Surrogate-model predictions

Calculations on yttrium substituting for hafnium neighboring a nickel interstitial in monoclinic HfO2 (space group P21/c) with ML-predicted HSE06 hybrid DFT yield a binding energy (positive if they attract) (between neutral defects) of 3.3 eV.
Calculations on iron substituting for gallium neighboring potassium substituting for gallium in monoclinic Ga2O3 with ML-HSE06 hybrid DFT yield a binding energy (positive if they attract) (between neutral defects) of 0.43 eV.
Calculations on aluminum substituting for silicon neighboring fluorine substituting for carbon in 4H-SiC with ML-HSE06 hybrid DFT yield a binding energy (positive if they attract) (Fermi level at the valence band's top) of 2.13 eV.
With ML-predicted HSE06 hybrid DFT, we obtain for Fe on Al's site next to a vacancy of Al in alpha-Al2O3 (space group R-3c) a binding energy (positive if they attract) (between neutral defects) of 1.02 eV.
With ML-HSE06 hybrid DFT, we obtain for Ag on Si's site next to interstitial Co in diamond cubic Si (space group Fd-3m) a binding energy (positive if they attract) (Ag_Si(-1) + Co_i(0) → Ag_Si–Co_i(-1)) of 1.39 eV.
With ML-HSE06 hybrid DFT, we obtain for lithium substituting for silicon neighboring a nitrogen interstitial in low quartz (SiO2) a binding energy (positive if they attract) (between neutral defects) of 4.76 eV.
With ML-predicted HSE06 hybrid DFT, we obtain for iron substituting for aluminum neighboring tin substituting for aluminum in wurtzite AlN (space group P63mc) a binding energy (positive if they attract) (Fermi level at the valence band's top) of -0.41 eV.
With estimated HSE06 hybrid DFT, we obtain for beryllium substituting for zirconium neighboring gallium substituting for zirconium in HfZrO4 (space group Pc) (ordered arrangement of the alloy atoms) a binding energy (positive if they attract) (between neutral defects) of 1.19 eV.
With ML-predicted HSE06 hybrid DFT, we obtain for Si on O's site next to Zn on In's site in bixbyite In2O3 (space group Ia-3) a binding energy (positive if they attract) (Si_O(+2) + Zn_In(-1) → Si_O–Zn_In(+1)) of 2.14 eV.
With surrogate HSE06 hybrid DFT, we obtain for arsenic substituting for molybdenum neighboring titanium substituting for molybdenum in 2H-MoS2 a binding energy (positive if they attract) (As_Mo(0) + Ti_Mo(-1) → As_Mo–Ti_Mo(-1)) of 0.5 eV.
Calculations on Sc on Zr's site next to Zn on Zr's site in monoclinic ZrO2 (space group P21/c) with estimated HSE06 hybrid DFT yield a binding energy (positive if they attract) (Sc_Zr(-1) + Zn_Zr(0) → Sc_Zr–Zn_Zr(-1)) of 0.53 eV.
With surrogate HSE06 hybrid DFT, we obtain for scandium substituting for gallium neighboring yttrium substituting for gallium in wurtzite GaN (space group P63mc) a binding energy (positive if they attract) (Sc_Ga(0) + Y_Ga(0) → Sc_Ga–Y_Ga(0)) of 0 eV.
With ML-predicted HSE06 hybrid DFT, we obtain for boron substituting for indium neighboring a phosphorus vacancy in zinc-blende InP (space group F-43m) a binding energy (positive if they attract) (B_In(0) + v_P(+1) → B_In–v_P(+1)) of 0.3 eV.